Estimates, from a fitted model

For each compound: ML-estimated heat of formation [eV/at.]; ML-estimated room-temperature thermal conductivity [W/m·K]
RbAgSe, -0.79, 0.88
Cd$_{2}$Si$_{6}$, 0.09, 9.1
CoOF (R-3m), -1.60, 10.4
BaAg$_{13}$, -0.07, 85
VRh$_{2}$, -0.32, 22.6
YbCe$_{6}$CBr$_{12}$, -2.02, 0.73
Pr$_{3}$BrO$_{4}$, -3.56, 2.89
LaSi$_{9}$Ni$_{3}$, -0.43, 21.4
BaNbCl$_{7}$, -1.94, 0.79
PTe, 0.02, 2.81
TiCo$_{2}$SiC, -0.56, 11.4
S$_{1.9}$Ti$_{1.1}$O$_{6}$, -1.97, 2.77
tetragonal CrB$_{3}$ (I4/mmm, tetragonal), -0.32, 37.0
Si$_{0.67}$C$_{0.33}$, -0.13, 108
ReH4VO4, -1.27, 2.98
CaAl3, -0.28, 49.7